Machine-learning estimates for possibly hypothetical materials:

ML-r²SCAN, quasi-harmonic to first order run on ordered HfGe0.125Si0.875 in P-1, #2 finished: mean linear thermal expansion coefficient at 300 K from r2SCAN = 7.6 ×10⁻⁶ K⁻¹
ML-r2SCAN run on rubidium molybdenyl iodate (RbMoO3(IO3)) in Pna21, #33 finished: formation enthalpy = -1.50 eV atom⁻¹
ML-r2SCAN run on amorphous Si71Al23Ti6 oxynitride with 40% N (remark: a learned potential made the glass) finished: formation energy E_f = -2.14 eV atom⁻¹
ML-r2SCAN run on Al4GeO8 in F-43m, #216 finished: εs = 7.8
ML-r²SCAN+rVV10 run on CsAgBiBr6 in C2 finished: hole effective mass = 10.9 m_e
ML-r2SCAN run on Ga5IrZr3 in P-62m, #189 finished: formation enthalpy = -0.74 eV atom⁻¹
ML-r²SCAN with HSE06's shift run on amorphous Sb14Ge15Te71 (remark: a learned potential made the glass; this method failed a lab check) finished: estimated optical band gap (Tauc) = 0.54 eV
ML-r²SCAN+rVV10 run on amorphous In82Sn13Mo5 oxide (remark: a learned potential made the glass) finished: density = 6.81 g/cc
ML-r²SCAN with HSE06 band edges run on ZrAg/germanium(110) interface (remark: this method failed a lab check) finished: φBn = 0.55 eV
ML-r²SCAN+U run on LaMgO4Si in P1, #1 finished: CBM effective mass = 2.38 m_e
ML-r²SCAN with HSE06 band edges run on Ca3NaS3Si in Pban, #50, sulfur-on-calcium antisite defect (S_Ca) (remark: further charges may be stable) finished: (0/+1) thermodynamic transition level above the valence band edge = 0.33 eV
ML-r²SCAN with HSE06 band edges run on YPt3/Ga2AsSb(110) interface (remark: this method failed a lab check) finished: φBn = 0.20 eV
ML-r²SCAN with HSE06 band edges run on AgAlCd2S4 in I-42m, #121, magnesium-on-cadmium substitution (Mg_Cd) (remark: further charges may be stable) finished: (−1/0) thermodynamic transition level above the valence band edge = 2.98 eV
ML-r²SCAN+rVV10 run on In5P4SbSi2 in C2/m, #12 finished: formation enthalpy = -0.16 eV atom⁻¹
ML-r²SCAN+U run on AtFeKS6 in P312, #149 finished: CBM effective mass = 3.3 m_e
ML-r2SCAN run on AuInRh in F-43m, #216 finished: G = 28.7 GPa